Surrogate-model predictions

Pm-3m HoRh(110) on P4/mbm Ta3B2(111) by estimated r2SCAN+rVV10 => work of separation 3.71 J/m²